Machine-learning estimates, not calculations

* V3B4 (112)/indium germanate (111) stack: ML-estimated r2SCAN+rVV10 (remark: this method failed a lab check: work of separation) work of separation 2.16 J/m²
* R-3m KDyS2(0001) on P63mc InN(0001)A: ML-estimated r2SCAN+rVV10 work of separation 0.55 J/m²
* Co2FeSi (110)/tetragonal barium titanate (100) stack: ML-estimated r2SCAN+rVV10 (remark: this method failed a lab check: work of separation) work of separation 1.89 J/m²
* LuRh2 (111)/zirconium dihydride (101) stack: ML-estimated r2SCAN+rVV10 work of separation 3.07 J/m²
* P63/mmc NiAs(10-10) on F-43m GaSb(100): ML-estimated r2SCAN+rVV10 (remark: this method failed a lab check: work of separation) work of separation 0.91 J/m²
* SrMg (110)/V8N (110) stack: ML-estimated r2SCAN+rVV10 work of separation 2.13 J/m²
* P-6m2 LiPd(0001) on R-3m LiPb(01-12): ML-estimated r2SCAN+rVV10 work of separation 2.13 J/m²
* Fm-3m Ag(110) on C2/c Nb2O5(001): ML-estimated r2SCAN+rVV10 (remark: this method failed a lab check: work of separation) work of separation 0.58 J/m²
* cubic gallium nitride (100)/tetracalcium trialuminate (100) stack: ML-estimated r2SCAN+rVV10 work of separation 2.44 J/m²
* barium hexafluorosilicate (11-20)/aluminum arsenide (110) stack: ML-estimated r2SCAN+rVV10 work of separation 0.27 J/m²
* Ba2Nb5O9 (001)/erbium arsenide (100) stack: ML-estimated r2SCAN+rVV10 work of separation 1.76 J/m²
* Pt6Si5 (001)/CsAgO (110) stack: ML-estimated r2SCAN+rVV10 (remark: this method failed a lab check: work of separation) work of separation 0.77 J/m²
* LaRh2 (100)/bcc tungsten (111) stack: ML-estimated r2SCAN+rVV10 work of separation 4.3 J/m²
* CuAu (101)/NdCd (110) stack: ML-estimated r2SCAN+rVV10 work of separation 2.56 J/m²
* tantalum dioxide (100)/Nb5Ge3 (110) stack: ML-estimated r2SCAN+rVV10 work of separation 2.26 J/m²
* vanadium aluminum carbide (0001)/ytterbium (100) stack: ML-estimated r2SCAN+rVV10 work of separation 2.58 J/m²
* zirconium digermanide (021)/nickel diantimonide (110) stack: ML-estimated r2SCAN+rVV10 work of separation 2.04 J/m²
* Fm-3m Pt(110) on F-43m GaAs(111)A: ML-estimated r2SCAN+rVV10 (remark: this method failed a lab check: work of separation) work of separation 3.26 J/m²
* Bi4Se3 (0001)/tin sesquisulfide (001) stack: ML-estimated r2SCAN+rVV10 (remark: this method failed a lab check: work of separation) work of separation 0.29 J/m²
* Cmcm Y3Ge4(001) on I41/a CaZnF4(101): ML-estimated r2SCAN+rVV10 (remark: this method failed a lab check: work of separation) work of separation 1.79 J/m²
* V8N (100)/ruthenium aluminide (110) stack: ML-estimated r2SCAN+rVV10 work of separation 6.08 J/m²
* cobalt(II,III) oxide (110)/strontium pyroniobate (010) stack: ML-estimated r2SCAN+rVV10 work of separation 1.24 J/m²
* I-42m Cu2ZnGeS4(001) on Cmc21 Ca3Ti2O7(110): ML-estimated r2SCAN+rVV10 work of separation 0.85 J/m²
* tantalum nitride (10-10) [P-6m2]/sodium chloride (100) stack: ML-estimated r2SCAN+rVV10 (remark: this method failed a lab check: work of separation) work of separation 0.25 J/m²
* magnesium bromide (0001)/CaZnF4 (112) stack: ML-estimated r2SCAN+rVV10 work of separation 0.25 J/m²
* Pnnm NiSb2(010) on Pm-3m TbMg(111): ML-estimated r2SCAN+rVV10 work of separation 2.5 J/m²
* Imm2 Cu2SnTe3(010) on I-42d CuAlTe2(110): ML-estimated r2SCAN+rVV10 (remark: this method failed a lab check: work of separation) work of separation 0.93 J/m²
* TiAlN2 (001) [rock salt (100)]/calcium oxide (100) stack: ML-estimated r2SCAN+rVV10 (remark: this method failed a lab check: work of separation) work of separation 1.25 J/m²
* magnesium aluminate (100)/cobalt(II,III) oxide (100) stack: ML-estimated r2SCAN+rVV10 work of separation 5.03 J/m²
* iron (111)/cesium dichloroiodide (10-11) stack: ML-estimated r2SCAN+rVV10 (remark: this method failed a lab check: work of separation) work of separation 1.65 J/m²
* LaZn (111)/lithium (110) stack: ML-estimated r2SCAN+rVV10 work of separation 1.31 J/m²
* Fddd TiGe2(111) on Cmcm CrB(111): ML-estimated r2SCAN+rVV10 work of separation 2.73 J/m²